Estimated by a model fitted to DFT

compound; space group; system; functional; remark; result
theta-Al2O3; C2/m; Na on Al's site next to Re on Al's site; ML-HSE06; shallow levels aren't counted; E(+1/0) − E_VBM 0.67 eV
polar orthorhombic HfO2; -; nearest-neighbor pair of tungsten at a hafnium site and carbon at an oxygen site; surrogate HSE06; -; fixed-charge binding energy for C_O(-1) + W_Hf(+1) → C_O–W_Hf(0) 2.78 eV
Si; Fd-3m; Au migration by the interstitial mechanism, diamond-cubic, charge -1; ML-predicted r2SCAN; -; activation energy for migration 0.59 eV
wurtzite GaN; -; interstitial Ga adjacent to the Cl interstitial; ML-predicted HSE06; -; pair binding energy for a Fermi level at mid-gap 0.43 eV
monoclinic ZrO2; P21/c; single Cu interstitial as a nearest neighbour of substitutional Li on the Zr site; estimated HSE06; shallow levels aren't counted; transition level below conduction band (+1/0) 4.18 eV
bixbyite In2O3; Ia-3; Ge on the In sublattice directly beside a single Mn interstitial; estimated HSE06; shallow levels aren't counted; +3/+2 thermodynamic level (from VBM) 1.62 eV
zinc-blende GaSb; F-43m; lanthanum replacing a gallium atom next to silicon substituting for antimony; ML-estimated HSE06; -; binding energy with the Fermi level at the valence band's top 0.19 eV
c-BN; -; complex of one Co atom in an interstitial position and S on the N sublattice at nearest-neighbour separation; ML-estimated HSE06; shallow levels aren't counted; thermodynamic +1/0 level above the valence band 4.07 eV
alpha-quartz GeO2; P3121; fluorine substituting for oxygen paired with a Ti_Ge substitution; ML-estimated HSE06; shallow levels aren't counted; +1/-1 thermodynamic level (from VBM) 4.29 eV
α-quartz SiO2; P3221; single Be atom replacing Si adjacent to the Cu interstitial; surrogate HSE06; shallow levels aren't counted; ε(+1/0) − E_V 2.24 eV
4H-SiC; -; Mg substituting for Si and substitutional Al on the C site on neighbouring sites; ML-predicted HSE06; -; binding energy of the neutral pair 2.3 eV
wurtzite AlN; -; first-neighbour pair formed by the Re-on-Al substitution and substitutional Mg on the Al site; surrogate HSE06; -; energy lowering upon pairing, Mg_Al(0) + Re_Al(+2) → Mg_Al–Re_Al(+2) 1.14 eV